Calculated results with some random noise added

formula  symmetry  system  functional  result
monoclinic HfO$_2$  -  Cu$_{i}$-Lu$_{Hf}$ pair  approximate DFT-HSE06  complex binding energy ((Lu$_{Hf}$–Cu$_{i}$)[2+] from Lu$_{Hf}$[-] + Cu$_{i}$[3+], isolated defects minus complex) 1.01 eV
4H-SiC  P63mc  Sc on Si's site next to interstitial C  approximate DFT-HSE06  complex binding energy (neutral defects, isolated defects minus complex) 2.45 eV